Neural-network predictions for materials that may not exist.

* TiP2O6F2 (space group P-3m1): ML-r2SCAN and r2SCAN+rVV10 total (electronic + ionic) dielectric constant 9.2
* Rb2V3O8 (space group P4bm): ML-r2SCAN+U, with HSE06's ε∞ total (electronic + ionic) dielectric constant 8.2
* KB3SeO7 (space group Imm2): ML-DFT (PBEsol) total (electronic + ionic) dielectric constant 7.1
* GeBPO5 (space group Cmc2_1): ML-r2SCAN and r2SCAN+rVV10 total (electronic + ionic) dielectric constant 9.0
* Li2FeO2 (space group Immm): ML-r2SCAN+U and HSE06 total (electronic + ionic) dielectric constant 8.8
* BaMgS2 (space group Cmcm): ML-DFT (r2SCAN) total (electronic + ionic) dielectric constant 12.4
* CaTa2O6 (space group Pbam): ML-r2SCANh total (electronic + ionic) dielectric constant 40.3
* K2TiOSe2 (space group C2/m): ML-DFT (r2SCAN) total (electronic + ionic) dielectric constant 7.7
* Cs2VOF5 (space group I4mm): ML-r2SCAN+U and HSE06 total (electronic + ionic) dielectric constant 5.92
* MgGa2Te4 (space group I-4): ML-r2SCANh total (electronic + ionic) dielectric constant 9.8
* SrSnF4 (space group P4/nmm): ML-r2SCAN and HSE06 total (electronic + ionic) dielectric constant 20.9
* C2H6CdO6 (space group P2_1/c): ML-PBE0 total (electronic + ionic) dielectric constant 5.30
* Co2TeO3 (space group Pbam): ML-DFT (r2SCAN) total (electronic + ionic) dielectric constant 12.1
* NaZnAlF6 (space group Pnma): ML-r2SCAN and HSE06 total (electronic + ionic) dielectric constant 6.26
* Ag3Sc(PO4)2 (space group C2/m): ML-DFT (r2SCAN) total (electronic + ionic) dielectric constant 14.5
* SrSc2SiO6 (space group Pnma): ML-hybrid DFT (HSE06) total (electronic + ionic) dielectric constant 13.4
* Li4Ni3Ti5O16 (space group Cm): ML-r2SCAN+U and HSE06 total (electronic + ionic) dielectric constant 23.2
* Ca2Cu2OI5 (space group P21/c): ML-DFT (r2SCAN) total (electronic + ionic) dielectric constant 9.9
* Sr2MgGe2O7 (space group P-421m): ML-DFT (r2SCAN) total (electronic + ionic) dielectric constant 8.9
* CuAlSb4S8 (space group F-43m): ML-r2SCAN and HSE06 total (electronic + ionic) dielectric constant 38.3
* CuBS2 (space group P2_1/c): ML-r2SCAN and r2SCAN+rVV10 total (electronic + ionic) dielectric constant 8.1
* Rb2HPO4 (space group P4/mmm): ML-DFT (r2SCAN) total (electronic + ionic) dielectric constant 6.42
* Fr4CdAs2 (space group R-3m): ML-r2SCAN and r2SCAN+rVV10 total (electronic + ionic) dielectric constant 9.9
* CdZrSb2O6 (space group P-3m1): ML-r2SCANh total (electronic + ionic) dielectric constant 13.8
* CaCP (space group C2): ML-DFT (r2SCAN) total (electronic + ionic) dielectric constant 14.9
* Cd5(PO4)3Br (space group P6_3/m): ML-DFT (r2SCAN) total (electronic + ionic) dielectric constant 10.9
* Li2AlO(BO3) (space group P2_1/c): ML-DFT (r2SCAN) total (electronic + ionic) dielectric constant 5.26
* SrCdOS (space group P6_3mc): ML-DFT (r2SCAN) total (electronic + ionic) dielectric constant 10.4
* Ca5Sn2Te2 (space group Cmce): ML-r2SCAN and r2SCAN+rVV10 total (electronic + ionic) dielectric constant 18.9
* SrGd2O4 (space group Pnma): ML-DFT (r2SCAN) total (electronic + ionic) dielectric constant 22.4
* BeIn3AsTe4 (space group P1): ML-r2SCAN and r2SCAN+rVV10 total (electronic + ionic) dielectric constant 12.0
* BeCdS2 (space group I-42d): ML-HSEsol total (electronic + ionic) dielectric constant 8.5